Machine-learning estimates, not calculations

We ran estimated HSE on Sr on Al's site next to Ta on Al's site in wurtzite AlN (space group P63mc) and found that its binding energy (positive if they attract) (Sr_Al(-1) + Ta_Al(0) → Sr_Al–Ta_Al(-1)) is 0.28 eV. We ran surrogate HSE on the La-Na pair (La_Hf–Na_Hf) in m-hafnium(IV) oxide and found that its binding energy (positive if they attract) (La_Hf(-1) + Na_Hf(-1) → La_Hf–Na_Hf(-2)) is 0.59 eV. When the F-Nb pair (F_As–Nb_Al) in zinc-blende aluminium arsenide is calculated with estimated HSE, the binding energy (positive if they attract) (F_As(0) + Nb_Al(0) → F_As–Nb_Al(0)) is 1.2 eV. We ran ML-estimated HSE on the Se-Ti pair (Se_O–Ti_In) in c-diindium trioxide and found that its binding energy (positive if they attract) (Se_O(+6) + Ti_In(+1) → Se_O–Ti_In(+7)) is -0.95 eV. When Sc on Mo's site next to interstitial Cl in 2H-MoS2 (space group P63/mmc) is calculated with ML-predicted HSE, the binding energy (positive if they attract) (Sc_Mo(-1) + Cl_i(+1) → Sc_Mo–Cl_i(0)) is 1.12 eV. We ran ML-HSE on the C-Ni pair (C_Si–Ni_Si) in 3C-carborundum (space group F4̄3m) and found that its binding energy (positive if they attract) (C_Si(0) + Ni_Si(-2) → C_Si–Ni_Si(-2)) is 0.06 eV. When K on Hf's site next to La on Zr's site in HfZrO4 (space group Pc) (an ordered alloy) is calculated with estimated HSE, the binding energy (positive if they attract) (between neutral defects) is 0.73 eV. We ran estimated HSE on the As-Ca pair (As_O–Ca_Si) in α-quartz silicon(IV) oxide and found that its binding energy (positive if they attract) (Fermi level at the valence band's top) is 6.48 eV. When the Nb-Sb pair (Nb_In–Sb_In) in zinc-blende indium monophosphide (space group F4̄3m) is calculated with surrogate HSE, the binding energy (positive if they attract) (Nb_In(+1) + Sb_In(+1) → Nb_In–Sb_In(+2)) is 0.1 eV. When the I-Ni pair (I_Te–Niᵢ) in zinc-blende cadmium(II) telluride is calculated with surrogate HSE, the binding energy (positive if they attract) (I_Te(+1) + Ni_i(0) → I_Te–Ni_i(+1)) is 0.11 eV. We ran estimated HSE on the C-O pair (Cᵢ–Oᵢ) in α-aluminum(III) oxide (space group R3̄c) and found that its binding energy (positive if they attract) (C_i(+1) + O_i(-2) → C_i–O_i(-1)) is 2.25 eV. We ran ML-predicted HSE on the Sn-Na pair (Sn_Ga–Naᵢ) in wurtzite gallium mononitride and found that its binding energy (positive if they attract) (between neutral defects) is -0.21 eV.